A fitted model's guesses for real and hypothetical materials (not calculations).

Calculations on Ru<sub>3</sub>RhBa<sub>2</sub>Sb<sub>4</sub> in P-4m2 with ML-r²SCAN yield an interband ε2 (1 eV) of 23.6. With ML-r²SCAN, we obtain for CrPb<sub>2</sub>O<sub>5</sub> in C2/c (at a temperature of 300 K) a lattice thermal conductivity of 0.82 W/(m K).